{"formula": "Mn6Rh16Si7", "sg": "Fm-3m, no. 225", "xc": "ML-r²SCAN", "remark": "without LO-TO splitting", "highest optical phonon frequency at Γ [cm-1]": 417}
{"formula": "Ba2CeMgS5", "sg": "P21", "xc": "ML-r²SCAN+rVV10", "mh* [m_e]": 2.24}
{"formula": "Te-Se-As-Ge glass (18 at.% Se, 13 at.% As and 12 at.% Ge, balance Te)", "xc": "an ML model of a learned potential", "ρ [g/cm³]": 5.11}
{"formula": "Y4AsSe3", "sg": "Pm-3m", "xc": "ML-PBEsol+U", "remark": "without LO-TO splitting", "highest optical phonon frequency at Γ [cm-1]": 213}
{"formula": "K2LiO4V", "sg": "P212121, no. 19", "xc": "ML-r²SCAN", "remark": "without LO-TO splitting", "highest optical phonon frequency at Γ [cm-1]": 910}
{"formula": "Co (0001) on top of B-terminated MoB2 (0001) (rhombohedral MoB2 type)", "xc": "ML-r²SCAN+rVV10", "remark": "this method failed a lab check", "work of separation W_sep [J/m²]": 4.18}
{"formula": "monoclinic TaON (111) covered by tetragonal LaOBr (001)", "xc": "ML-r²SCAN+rVV10", "remark": "this method failed a lab check", "work of separation W_sep [J/m²]": 0.40}
{"formula": "Ga8PdRh3", "sg": "Pm-3m, no. 221", "xc": "ML-r²SCAN", "G [GPa]": 22.6}
{"formula": "GaSb (001)–TiSe interface", "xc": "ML-r²SCAN with HSE06 band edges", "remark": "this method failed a lab check", "n-type SBH [eV]": 0.61}
{"formula": "FO4PSr2", "sg": "Pna21, no. 33", "xc": "ML-r²SCAN+U", "remark": "without LO-TO splitting", "highest optical phonon frequency at Γ [cm-1]": 1086}
{"formula": "Nb (110) on top of WO2 (111) (tugarinovite type)", "xc": "ML-r²SCAN+rVV10", "remark": "this method failed a lab check", "work of separation W_sep [J/m²]": 2.87}
{"formula": "BaBe2Ge2O7", "sg": "Pmn21, no. 31", "case": "O_i center", "xc": "ML-r²SCAN with HSE06 band edges", "remark": "further charges may be stable", "charge-state transition level (0/1−) referenced to the VBM [eV]": 3.17}